Compound; Functional; Remark; Predicted Tauc gap [eV]
amorphous Ta65S27Si8 oxide; ML-r2SCAN with HSE06's shift; "a learned potential made the glass; this method failed a lab check"; 4.7
Hf-Al-Bi-O glass (cation ratio Hf:Al:Bi = 66:31:3); ML-r2SCAN with HSE06's shift; "a learned potential made the glass; this method failed a lab check"; 5.1
indium-germanium-selenium glass (48 at.% In, 33 at.% Ge and 19 at.% Se); ML-r2SCAN with HSE06's shift; "a learned potential made the glass; this method failed a lab check"; 0.3
amorphous Si67Ta29P4 oxide; ML-r2SCAN with HSE06's shift; "a learned potential made the glass; this method failed a lab check"; 5.3
amorphous Sb22Ga9Se69; ML-r2SCAN with HSE06's shift; "a learned potential made the glass; this method failed a lab check"; 1.3
amorphous Al66Cu12Bi11P11 oxide; ML-r2SCAN with HSE06's shift; "a learned potential made the glass; this method failed a lab check"; 4.5
Y-Zr-Hf-O glass (cation ratio Y:Zr:Hf = 67:17:16); ML-r2SCAN with HSE06's shift; "a learned potential made the glass; this method failed a lab check"; 5.3
germanium-tellurium-sulfur glass (21 at.% Ge, 40 at.% Te and 39 at.% S); ML-r2SCAN with HSE06's shift; "a learned potential made the glass; this method failed a lab check"; 0.9
germanium-tellurium-selenium glass (43 at.% Ge, 55 at.% Te and 2 at.% Se); ML-r2SCAN with HSE06's shift; "a learned potential made the glass; this method failed a lab check"; 0.4
Zr/Y-doped HfO2 glass (9 cation % Zr and 8 cation % Y); ML-r2SCAN with HSE06's shift; "a learned potential made the glass; this method failed a lab check"; 5.4
Zr/Ca-doped SiO2 glass (10 cation % Zr and 9 cation % Ca); ML-r2SCAN with HSE06's shift; "a learned potential made the glass; this method failed a lab check"; 6.1
sodium-gallium-selenium glass (56 at.% Na, 10 at.% Ga and 34 at.% Se); ML-r2SCAN with HSE06's shift; "a learned potential made the glass; this method failed a lab check"; 2.1
amorphous Lu oxide; ML-r2SCAN with HSE06's shift; "a learned potential made the glass; this method failed a lab check"; 4.9
amorphous Al51In20Zr15Ti14 oxide; ML-r2SCAN with HSE06's shift; "a learned potential made the glass; this method failed a lab check"; 4.4
indium-arsenic-sulfur glass (62 at.% In, 8 at.% As and 30 at.% S); ML-r2SCAN with HSE06's shift; "a learned potential made the glass; this method failed a lab check"; 0.5
amorphous Bi39Ga34Ni27 oxide; ML-r2SCAN with HSE06's shift; "a learned potential made the glass; this method failed a lab check"; 3.4